Machine-learning estimates, not calculations

When I-42d ZnSnP2(110) on Pnma SrHfO3(001) is calculated with surrogate r²SCAN+rVV10, the work of separation is 1.3 J/m².
When TaN (10-10) (P-62m) on GdScO<sub>3</sub> (110) is calculated with surrogate r²SCAN+rVV10 (remark: this method failed a lab check: work of separation), the work of separation is 2.8 J/m².
We ran surrogate r²SCAN+rVV10 on La(001) on Ti2N(101) (anti-rutile structure) (remark: this method has passed no lab check, and failed one on pairs that react) and found that its work of separation is 2.5 J/m².
When PtSn (10-11) on PtS (100) is calculated with surrogate r²SCAN+rVV10 (remark: this method failed a lab check: work of separation), the work of separation is 2.2 J/m².
When BaCu<sub>2</sub>O<sub>2</sub> (001) on cubic C (100) is calculated with surrogate r²SCAN+rVV10, the work of separation is 2.3 J/m².
When the interface between Rh (001) and TiSi<sub>2</sub> (001) (C54 structure) is calculated with surrogate r²SCAN+rVV10 (remark: this method has passed no lab check, and failed one on pairs that react), the work of separation is 5.3 J/m².
When P21/m Ta2Se3(10-1) on Pbcn W2C(010) is calculated with surrogate r²SCAN+rVV10, the work of separation is 1.9 J/m².
We ran surrogate r²SCAN+rVV10 on LaInO<sub>3</sub> (110) on trigonal GeO<sub>2</sub> (10-10) and found that its work of separation is 2.1 J/m².
When Cr<sub>3</sub>Si (111) on Ta<sub>4</sub>AlC<sub>3</sub> (0001) is calculated with surrogate r²SCAN+rVV10, the work of separation is 5.5 J/m².
We ran surrogate r²SCAN+rVV10 on NbIr<sub>3</sub> (100) on WSi<sub>2</sub> (110) and found that its work of separation is 5.4 J/m².
When Imm2 Cu2GeTe3(010) on P63/mmc MoTe2(0001) is calculated with surrogate r²SCAN+rVV10 (remark: this method failed a lab check: work of separation), the work of separation is 0.3 J/m².
We ran surrogate r²SCAN+rVV10 on Na (111) on HfN (100) and found that its work of separation is 0.6 J/m².
We ran surrogate r²SCAN+rVV10 on NaO (0001) on Cs<sub>2</sub>O (0001) and found that its work of separation is 0.2 J/m².
When Nb<sub>2</sub>AlC (10-10) on MoSi<sub>2</sub> (001) is calculated with surrogate r²SCAN+rVV10, the work of separation is 2.4 J/m².
We ran surrogate r²SCAN+rVV10 on I41/amd Mo2N(100) on Im-3m W(111) and found that its work of separation is 4.3 J/m².
When Im-3m Li(100) on P21/m Ir4Si5(001) is calculated with surrogate r²SCAN+rVV10, the work of separation is 2.4 J/m².
When the interface between Pb (111) and Nb<sub>2</sub>O<sub>5</sub> (111) (B-type pentoxide structure) is calculated with surrogate r²SCAN+rVV10 (remark: this method failed a lab check: a work of adhesion's change between two substrates), the work of separation is 0.4 J/m².
We ran surrogate r²SCAN+rVV10 on I41/amd BaCu2O2(001) on I4mm Pb2ZrTiO6(100) [perovskite (110)] and found that its work of separation is 1.3 J/m².
We ran surrogate r²SCAN+rVV10 on Ni<sub>3</sub>Sn<sub>4</sub> (100) on MgAl<sub>2</sub>O<sub>4</sub> (100) (remark: this method failed a lab check: work of separation) and found that its work of separation is 1.4 J/m².
We ran surrogate r²SCAN+rVV10 on TiTc (100) on LaRh (010) and found that its work of separation is 2.6 J/m².
We ran surrogate r²SCAN+rVV10 on body-centered cubic W (111) on YB<sub>12</sub> (111) and found that its work of separation is 5.3 J/m².
When 4H SiC (10-10) on Gd<sub>2</sub>Ti<sub>2</sub>O<sub>7</sub> (100) is calculated with surrogate r²SCAN+rVV10, the work of separation is 1.8 J/m².
When PdSb<sub>2</sub> (111) on Hf<sub>2</sub>N<sub>2</sub>S (0001) is calculated with surrogate r²SCAN+rVV10 (remark: this method failed a lab check: work of separation), the work of separation is 1.3 J/m².
When SrSn (010) on MgB<sub>2</sub> (10-11) is calculated with surrogate r²SCAN+rVV10, the work of separation is 1 J/m².